A fitted model's guesses for materials that may not exist (not first-principles results):

formula  space group  case  method  remark  result
CaHfO3/BiScO3 on PrScO3(001)  -  -  an ML model of a dielectric-dependent hybrid with spin–orbit coupling  this method failed a lab check  electron barrier from the first layer into the second -1.9 eV
tetragonal CaBaCl4F16  I-4  V_{Ca}  ML-HSE06  further charges may be stable  transition level above valence band (0/-1) 1.3 eV
TiTe on AlAs(110)  -  -  ML-r²SCAN  -  interface energy 0.5 J/m²
glassy (B2O3)0.299(SiO2)0.481(CaO)0.221  -  -  ML-r²SCAN  a learned potential made the glass  static dielectric constant 5.3
hexagonal AlN (0001)B with a tetragonal NbAs (101) overlayer, coincidence cell 3  -  -  ML-r2SCAN+rVV10 with HSE06 band edges  this method failed a lab check  electron barrier 2.4 eV
orthorhombic perovskite YScO3 (110)/rhombohedral RbErS2 (10-11) heterostructure  -  -  ML-r2SCAN+rVV10 with HSE06 band edges  4f levels left out  valence offset (film less substrate) -1.2 eV
monoclinic CdPbI2F2  C2/m  -  ML-r2SCAN+rVV10  -  hole mass 1.1 m_e
Rb3Bi7O9Se3  P63  Se and Bi on each other's sites, charge: 0  ML-r²SCAN  -  energy to exchange two nearby atoms 2.3 eV